- interface of Al₀.₁₂₅Ga₀.₈₇₅As₀.₆₂₅Sb₀.₃₇₅ with Al₀.₃₁₂₅Ga₀.₆₈₇₅As₀.₆₂₅Sb₀.₃₇₅, coherently strained to (110)-oriented InP: ML-HSE06+SOC (remark: this method failed a lab check) CBO (Al₀.₃₁₂₅Ga₀.₆₈₇₅As₀.₆₂₅Sb₀.₃₇₅ relative to Al₀.₁₂₅Ga₀.₈₇₅As₀.₆₂₅Sb₀.₃₇₅) 0.2 eV
- Ba₃SrLa₄Ir₃O₁₈ (space group F4̄3m, no. 216): ML-r2SCAN meta-GGA ω_p 0.5 eV
- NaRbPdF6 (space group P42nm): ML-r2SCAN meta-GGA hole eff. mass 14 m0
- In₂V₄O₉ (space group P3̄c1, no. 165): ML-r2SCAN+rVV10 K_0 211 GPa
- In(NH₃)₂Cl₃ (space group P1̄, no. 2): ML-r2SCAN+rVV10 hole eff. mass 4 m0
- Li₂TlGaS₄ (space group I4̄, no. 82): ML-r2SCAN+rVV10 hole eff. mass 1.1 m0
- YSb(100) [Fm3̄m]/InSe(0001) [P6₃/mmc] Schottky contact: ML-r2SCAN+rVV10 with HSE06 band edges (remark: this method failed a lab check) n-type Schottky barrier -0.3 eV
- single-layer InSe on a Re(101̄0) electrode: ML-r2SCAN+rVV10 unrelaxed W_sep 4.0 J/m2